Estimates, from a fitted model

SmAuSn is characterized by a room-temperature ML-estimated lattice thermal conductivity κ_L of 5.6 W/(m K).